Predictions of a model fitted to DFT for real and hypothetical materials

## Ba9Si6Ni2Hg3Rh (Imm2)
ML-r2SCAN results
free-carrier plasma frequency: 1.7 eV

## C23H40N2O5(101) surface (P1)
ML-r2SCAN results
valence band maximum below the vacuum level: 5.4 eV

## a-Al0.37Si0.37Y0.26O1.685
ML-r2SCAN results
remark: a learned potential made the glass
estimated bandgap with tail states: 4.5 eV

## YRh3As (I4mm)
ML-r2SCAN results
shear modulus: 51 GPa

## Li3V2NbO8 (P3)
ML-r²SCAN+U results
incompressibility: 117 GPa

## C8Lu6Ta3 (P-31m)
ML-r2SCAN results
shear modulus: 133 GPa

## Se3Zr2 (P2_1/m), one selenium and one zirconium atom with their lattice sites swapped, charge: 0
ML-r2SCAN results
formation energy of a close antisite pair: 6.3 eV

## hexagonal Pm (0001)/orthorhombic Bi2TeO6 (010)
ML-r²SCAN+rVV10 results
remark: this method failed a lab check
W_sep: 5.1 J m⁻²